A fitted model's guesses for known or invented materials (not simulated directly)

| crystal | space group | case | theory | remark | charge-state transition level (+/0) referenced to the VBM [eV] |
|---|---|---|---|---|---|
| HfO2 | P2_1/c | point defect V_Hf | ML-r2SCAN with HSE06 band edges | further charges may be stable | 0.80 |
| BaO | Fm-3m | point defect Cl_O | ML-HSE06 | further charges may be stable | 3.36 |
| NbCu₂KSe₄ | Ama2, orthorhombic | Ho-on-Cu substitution | ML-HSE06 | further charges may be stable; 4f levels left out | 1.59 |
| FeGeOSe | Pca2_1 | point defect V_Fe | ML-r2SCAN+rVV10 with HSE06 band edges | further charges may be stable | 0.31 |
| chalcopyrite Ga0.5Al0.5N | - | point defect Cr_Al | ML-r2SCAN with HSE06 band edges | further charges may be stable | 2.81 |
| PdTeO3 | P2_1/m | point defect H_i | ML-r2SCAN+rVV10 with HSE06 band edges | further charges may be stable | 1.47 |
| Ba4MgSi2N6 | Fddd | C on N's site | ML-r2SCAN with HSE06 band edges | further charges may be stable | 0.26 |
| FeGa2Al | P2_1/c | point defect Al_i | ML-HSE06 | further charges may be stable | 0.93 |
| BaSbO2Cl | Cmcm | Te on Sb's site | ML-HSE06 | further charges may be stable | 2.76 |
| ZnSe | R3m | interstitial Zn | ML-HSE06 | further charges may be stable | 1.96 |
| HfPbO3 | P2_1/m | point defect V_Hf | ML-r2SCAN+rVV10 with HSE06 band edges | further charges may be stable | 0.40 |
| ScTaO4 | Pnc2 | point defect W_Ta | ML-r2SCAN with HSE06 band edges | further charges may be stable | 3.74 |
| GaAsO4 | Cmcm | point defect H_i | ML-r2SCAN with HSE06 band edges | further charges may be stable | 3.87 |
| Ni2HgSiSe4 | Pmn2_1 | point defect La_Hg | ML-r2SCAN with HSE06 band edges | further charges may be stable | 1.13 |
| Be2Ge2AsP3 | C2 | point defect Ga_Be | ML-HSE06 | further charges may be stable | 1.47 |
| Sb2SiS5 | P21/c | F on S's site | ML-r2SCAN+rVV10 with HSE06 band edges | further charges may be stable | 1.85 |